* amorphous Zr$_{20.8}$Al$_{8.8}$Y$_{3.2}$Hf$_{2.5}$O$_{64.7}$: ML-r²SCAN with HSE06's shift (remark: a learned potential made the glass; this method failed a lab check) predicted Tauc gap 5.3 eV
* amorphous Sn$_{18.8}$Si$_{7}$Al$_{6.3}$In$_{2.8}$O$_{65.2}$: ML-r²SCAN+rVV10 (remark: a learned potential made the glass) formation energy per atom (E$_{form}$) -2.2 eV/atom